- (0001) trigonal Pd₂Cu surface (P-3m1): ML-r2SCAN surface energy γ 1.39 J m⁻²